# Neural-network predictions for real and hypothetical materials

[ML-r²SCAN] crystalline MoPtN2 on amorphous ZrO2 (remark: a learned potential made the glass): work of adhesion Wad for rigid separation = 2.19 J/m^2
[ML-r²SCAN] Ta3Os gate electrode on amorphous Al2O3 (remark: a learned potential made the glass): work of adhesion Wad for rigid separation = 3.07 J/m^2
[ML-r²SCAN] largely disordered AuRu gate electrode on amorphous ZrO2 (remark: a learned potential made the glass): work of adhesion Wad for rigid separation = 1.16 J/m^2
[ML-r²SCAN] CdLa gate electrode on amorphous HfO2, with 7 interfacial O atoms per nm² (remark: a learned potential made the glass): work of adhesion Wad for rigid separation = 3.45 J/m^2
[ML-r²SCAN] Ir3Pb gate electrode on amorphous HfSiO4 (remark: a learned potential made the glass): work of adhesion Wad for rigid separation = 0.28 J/m^2
[ML-r²SCAN] La3Re gate electrode on amorphous Al2O3 (remark: a learned potential made the glass): work of adhesion Wad for rigid separation = 2.80 J/m^2
[ML-r²SCAN] Nb3Au gate electrode on amorphous ZrO2 (remark: a learned potential made the glass): work of adhesion Wad for rigid separation = 2.57 J/m^2
[ML-r²SCAN] crystalline Hf3FeN4 gate electrode on amorphous ZrO2, with 4.5 interfacial O atoms per nm² (remark: a learned potential made the glass): work of adhesion Wad for rigid separation = 5.40 J/m^2
[ML-r²SCAN] Lu3Pt on amorphous Al2O3 (remark: a learned potential made the glass): work of adhesion Wad for rigid separation = 3.65 J/m^2
[ML-r²SCAN] crystalline Ta3TiN4 on amorphous Al2O3 with 2 O/nm² between them (remark: a learned potential made the glass): work of adhesion Wad for rigid separation = 2.22 J/m^2
[ML-r²SCAN] AuHf gate electrode on amorphous ZrO2 (remark: a learned potential made the glass): work of adhesion Wad for rigid separation = 3.51 J/m^2
[ML-r²SCAN] IrGa on amorphous ZrO2 (remark: a learned potential made the glass): work of adhesion Wad for rigid separation = 1.31 J/m^2